the (101) MgZrN2 surface (I41/amd, no. 141) was studied in ML-r2SCAN, where its surface energy equals 1.64 J/m².

Within ML-r2SCAN+rVV10 with HSE06 band edges, cubic AgCl(100) on a tetragonal Rb2CaH4(001) substrate is found to have a valence offset (film less substrate) of 1.13 eV.